Machine-learning estimates, not calculations

Q: What does ML-predicted r2SCAN+rVV10 give for TiN(001) deposited on ScB2(10−11) (aluminium diboride type) (remark: this method has passed no lab check, and failed one on pairs that react)?
A: The interfacial cleavage energy is 2.1 J/m^2.

Q: What does ML-predicted r2SCAN+rVV10 give for YZn(110) with a Na(110) overlayer?
A: The work of separation (WoS) is 0.9 J/m^2.

Task: estimate the ML-predicted r2SCAN+rVV10 result for PbSe(110) with a TlCl(110) overlayer.
Answer: work of separation (WoS) 0.4 J/m^2

Q: What does ML-predicted r2SCAN+rVV10 give for SnSb2Te4(0001) with a LaCu2(0001) overlayer (remark: this method failed a lab check: work of separation)?
A: The work of separation (WoS) is 1.8 J/m^2.

Q: What does ML-predicted r2SCAN+rVV10 give for Pd(001) on MgF2(101) (rutile structure) (remark: this method failed a lab check: a work of adhesion's change between two substrates)?
A: The interfacial cleavage energy is 0.6 J/m^2.

Task: estimate the ML-predicted r2SCAN+rVV10 result for Er(10-10) with an IrSi(011) overlayer.
Answer: work of separation (WoS) 4.3 J/m^2

Task: estimate the ML-predicted r2SCAN+rVV10 result for Na(110) on NaTaO3(001) (orthorhombic perovskite structure) (remark: this method failed a lab check: a work of adhesion's change between two substrates).
Answer: interfacial cleavage energy 0.8 J/m^2

Task: estimate the ML-predicted r2SCAN+rVV10 result for Ge(110) with a Ni2In3(10-10) overlayer (remark: this method failed a lab check: work of separation).
Answer: work of separation (WoS) 2.1 J/m^2

Task: estimate the ML-predicted r2SCAN+rVV10 result for Ca2Al2O5(010) with an Au(110) overlayer (remark: this method failed a lab check: work of separation).
Answer: work of separation (WoS) 1.1 J/m^2

Task: estimate the ML-predicted r2SCAN+rVV10 result for PdGa(100) with a TmIn3(100) overlayer.
Answer: work of separation (WoS) 2.1 J/m^2

Task: estimate the ML-predicted r2SCAN+rVV10 result for TiN(001) deposited on Sr-terminated SrMoO3(001) (cubic perovskite type) (remark: this method has passed no lab check, and failed one on pairs that react).
Answer: interfacial cleavage energy 0.9 J/m^2

Q: What does ML-predicted r2SCAN+rVV10 give for BP(110) with a Mg3Sb2(10-11) overlayer?
A: The work of separation (WoS) is 0.7 J/m^2.

Q: What does ML-predicted r2SCAN+rVV10 give for LiZnP(110) with a Li2AgSb(110) overlayer?
A: The work of separation (WoS) is 0.7 J/m^2.

Q: What does ML-predicted r2SCAN+rVV10 give for Nb2O5(001) with a Ni3P(101) overlayer (remark: this method failed a lab check: work of separation)?
A: The work of separation (WoS) is 1.1 J/m^2.

Q: What does ML-predicted r2SCAN+rVV10 give for Bi2O2S(021) with an AlB2-type YSi2(11-20) overlayer (remark: this method failed a lab check: work of separation)?
A: The work of separation (WoS) is 1 J/m^2.

Task: estimate the ML-predicted r2SCAN+rVV10 result for Cu3PSe4(010) with an AgCu2PS4(010) overlayer.
Answer: work of separation (WoS) 0.8 J/m^2

Task: estimate the ML-predicted r2SCAN+rVV10 result for V3S(100) with a TiRu(100) overlayer.
Answer: work of separation (WoS) 4.5 J/m^2

Q: What does ML-predicted r2SCAN+rVV10 give for P-6m2 TaN(10-10) on P63/mmc AgAlO2(10-10) (remark: this method failed a lab check: work of separation)?
A: The work of separation (WoS) is 1.2 J/m^2.

Q: What does ML-predicted r2SCAN+rVV10 give for NiSi(011) with a HfSi(210) overlayer?
A: The work of separation (WoS) is 2.9 J/m^2.

Q: What does ML-predicted r2SCAN+rVV10 give for ScS(100) with a Zr(10-11) overlayer?
A: The work of separation (WoS) is 1.9 J/m^2.

Task: estimate the ML-predicted r2SCAN+rVV10 result for Au(100) with a Ti3AlN(100) overlayer.
Answer: work of separation (WoS) 3.8 J/m^2

Task: estimate the ML-predicted r2SCAN+rVV10 result for Ti3SiC2(0001) with a hexagonal La(0001) overlayer.
Answer: work of separation (WoS) 3.3 J/m^2

Q: What does ML-predicted r2SCAN+rVV10 give for tetragonal BaTiO3(210) with a CoGa(110) overlayer (remark: this method failed a lab check: work of separation)?
A: The work of separation (WoS) is 1.3 J/m^2.

Q: What does ML-predicted r2SCAN+rVV10 give for Co2B(211) with a Mg(0001) overlayer?
A: The work of separation (WoS) is 2.8 J/m^2.